Please note that all values here are machine-learned estimates of the indicated method's results, not actual calculations or measurements. Some random noise has been added.

Q: What is the surrogate HSE06 binding energy (isolated defects minus complex) for neutral pair from neutral constituents for interstitial Co next to interstitial Nb in rutile TiO2 (P42/mnm)? A: about -0.73 eV.
The film-substrate work of separation (including relaxation, with the impurity remaining on the surface where it is more stable) for Rh (001) in contact with ZrO2 (100) (polar orthorhombic hafnia structure) across an interface containing 4.9e14 O atoms per square centimetre (remark: this method failed a lab check: a work of adhesion's change between two substrates), according to surrogate r2SCAN+rVV10, is 2.2 J m⁻².
The surrogate HSE06 data give the E_bind for neutral defects (> 0 is attractive) for an Ag substitutional next to an interstitial Zn atom in Si-I as 1.5 eV.
The predicted relaxed work of separation (cost per unit area of detaching the film, with the impurity on the more favourable face) for a film of Al (111) on ZrSi (210) (FeB structure) with Al at an areal density of 9.1 nm^-2 at the interface (remark: this method has passed no lab check, and failed one on pairs that react), using surrogate r2SCAN+rVV10, is about 1.7 J m⁻².
